Crystal  Functional  Remark  VBM of the first layer relative to the second layer [eV]
junction between MgS and In0.375Ga0.625P on a (001) GaAs substrate  ML-HSE06 with spin–orbit coupling  this method failed a lab check  -2.07
junction between Al0.4375Ga0.5625N and Cd0.0625Zn0.9375O on a (0001) GaN substrate  ML-HSE06 with spin–orbit coupling  this method failed a lab check  -0.42
Si0.5Ge0.5/ZnS0.1875Se0.8125 on Si0.40625Ge0.59375(001)  ML-HSE06 with spin–orbit coupling  this method failed a lab check  1.13
junction between Al0.75Ga0.25As0.6875Sb0.3125 and InP on a (001) InP substrate  ML-HSE06 with spin–orbit coupling  this method failed a lab check  0.46
junction between Al0.9375Ga0.0625N and ZnO on a (0001) ZnO substrate  ML-HSE06 with spin–orbit coupling  this method failed a lab check  -0.41
junction between GaSb and AlAs0.25Sb0.75 on a (001) Al0.5625Ga0.4375Sb substrate  ML-HSE06 with spin–orbit coupling  this method failed a lab check  0.52
junction between In0.875Al0.125P and In0.5Ga0.5As0.875P0.125 on a (110) In0.1875Ga0.8125As substrate  ML-HSE06 with spin–orbit coupling  this method failed a lab check  -0.49
junction between CdS and In0.8125Ga0.1875As on a (001) ZnTe substrate  ML-HSE06 with spin–orbit coupling  this method failed a lab check  -1.22